Machine-learning estimates, not calculations

{"compound": "α-quartz germanium(IV) oxide", "system": "iron diffusing interstitially, charge state +1", "method": "estimated DFT (r2SCAN)", "migration barrier [eV]": 0.21}
{"compound": "corundum aluminum(III) oxide", "system": "cobalt diffusing interstitially, charge state +2", "method": "ML-estimated DFT (r2SCAN)", "migration barrier [eV]": 3.2}
{"compound": "3C-carborundum", "space_group": "F-43m", "system": "carbon self-interstitial paired with a lithium interstitial defect", "method": "ML-estimated hybrid DFT (HSE06)", "binding energy for C_i (q = 0) + Li_i (q = +1) ⇌ (C_i-Li_i) (q = +1) (positive means attraction) [eV]": 0.77}
{"compound": "zircon-type hafnium(IV) silicate", "system": "cadmium diffusing interstitially, charge state 0", "method": "ML-predicted DFT (r2SCAN)", "migration barrier [eV]": 0.24}
{"compound": "2H-tungsten(IV) selenide", "system": "germanium substituting for tungsten paired with niobium substituting for tungsten", "method": "ML-hybrid DFT (HSE06)", "binding energy for neutral pair from neutral constituents (positive means attraction) [eV]": -0.02}
{"compound": "hexagonal lanthanum sesquioxide", "system": "gallium diffusing interstitially, charge state -1", "method": "surrogate hybrid DFT (HSE06)", "migration barrier [eV]": 0.84}
{"compound": "β-Si3N4", "space_group": "P63/m", "system": "Ti on Si's site next to Ti on Si's site", "method": "ML-predicted hybrid DFT (HSE06)", "binding energy for Ti_Si (q = 0) + Ti_Si (q = 0) ⇌ (Ti_Si-Ti_Si) (q = 0) (positive means attraction) [eV]": 0.09}
{"compound": "Y3Al5O12", "space_group": "Ia-3d", "system": "C migration by the interstitial mechanism, garnet, charge 0", "method": "ML-estimated hybrid DFT (HSE06)", "migration barrier [eV]": 1.57}
{"compound": "Ge (germanium)", "system": "carbon interstitial defect paired with a hydrogen interstitial defect", "method": "ML-hybrid DFT (HSE06)", "binding energy for neutral pair from neutral constituents (positive means attraction) [eV]": 2.31}
{"compound": "β-Ga2O3", "space_group": "C2/m", "system": "As on Ga's site next to Fe on Ga's site", "method": "estimated hybrid DFT (HSE06)", "remark": "shallow levels aren't counted", "(0/+) level relative to the valence band maximum [eV]": 3.04}
{"compound": "InGaZnO4 (indium gallium zinc oxide)", "space_group": "P2/m", "system": "magnesium substituting for indium paired with strontium substituting for indium, modeled as an ordered alloy", "method": "ML-predicted hybrid DFT (HSE06)", "binding energy for Mg_In (q = 0) + Sr_In (q = -1) ⇌ (Mg_In-Sr_In) (q = -1) (positive means attraction) [eV]": 0.32}
{"compound": "zinc blende Si0.5Ge0.5", "space_group": "F-43m", "system": "arsenic substituting for germanium paired with boron substituting for germanium, modeled as an ordered alloy", "method": "ML-estimated hybrid DFT (HSE06)", "binding energy for neutral pair from neutral constituents (positive means attraction) [eV]": 1.34}
{"compound": "GaAs (gallium monoarsenide)", "system": "tantalum diffusing interstitially, charge state +2", "method": "ML-predicted hybrid DFT (HSE06)", "migration barrier [eV]": 1.91}
{"compound": "wurtzite beryllium monoxide", "space_group": "P63mc", "system": "germanium substituting for beryllium paired with germanium substituting for beryllium", "method": "estimated hybrid DFT (HSE06)", "binding energy for Ge_Be (q = 0) + Ge_Be (q = +2) ⇌ (Ge_Be-Ge_Be) (q = +2) (positive means attraction) [eV]": 0.27}
{"compound": "α-quartz silicon(IV) oxide", "space_group": "P3221", "system": "arsenic substituting for silicon paired with a nitrogen interstitial defect", "method": "surrogate hybrid DFT (HSE06)", "remark": "shallow levels aren't counted", "(+/2+) level relative to the valence band maximum [eV]": 0.72}
{"compound": "ZrSiO4 (zirconium(IV) silicate)", "space_group": "I41/amd", "system": "iodine substituting for oxygen paired with strontium substituting for silicon", "method": "ML-hybrid DFT (HSE06)", "binding energy for I_O (q = +1) + Sr_Si (q = 0) ⇌ (I_O-Sr_Si) (q = +1) (positive means attraction) [eV]": 2.1}
{"compound": "HfZrO4", "space_group": "Pc", "system": "B on Hf's site next to Cd on Zr's site, an ordered alloy", "method": "ML-estimated hybrid DFT (HSE06)", "remark": "shallow levels aren't counted", "(+/2+) level relative to the valence band maximum [eV]": 0.36}
{"compound": "TiN (titanium(III) nitride)", "system": "titanium-vacancy-assisted migration of titanium-site phosphorus", "method": "surrogate DFT (r2SCAN)", "migration barrier [eV]": 3.54}
{"compound": "baddeleyite-type hafnium(IV) oxide", "system": "lanthanum substituting for hafnium paired with silicon substituting for oxygen", "method": "ML-hybrid DFT (HSE06)", "binding energy for Fermi level at the host's own trapped hole's level (positive means attraction) [eV]": 0.99}
{"compound": "cubic diamond (carbon)", "system": "nitrogen substitutional paired with a palladium substitutional", "method": "ML-estimated hybrid DFT (HSE06)", "binding energy for N_C (q = +1) + Pd_C (q = -1) ⇌ (N_C-Pd_C) (q = 0) (positive means attraction) [eV]": 3.56}
{"compound": "bixbyite diindium trioxide", "space_group": "Ia-3", "system": "germanium substituting for indium paired with lanthanum substituting for indium", "method": "ML-estimated hybrid DFT (HSE06)", "binding energy for neutral pair from neutral constituents (positive means attraction) [eV]": 0.2}
{"compound": "Si2N2O (disilicon dinitride oxide)", "space_group": "Cmc21", "system": "gallium substituting for silicon paired with nickel substituting for silicon", "method": "surrogate hybrid DFT (HSE06)", "remark": "shallow levels aren't counted", "(-/0) level's depth below the conduction band minimum [eV]": 5.59}
{"compound": "ZnO (zinc monoxide)", "system": "lithium interstitial defect paired with a nitrogen interstitial defect", "method": "surrogate hybrid DFT (HSE06)", "remark": "shallow levels aren't counted", "(0/+) level relative to the valence band maximum [eV]": 1.04}
{"compound": "GaN (gallium mononitride)", "system": "scandium substituting for gallium paired with a nickel interstitial defect", "method": "ML-predicted hybrid DFT (HSE06)", "binding energy for EF at midgap (positive means attraction) [eV]": 0.25}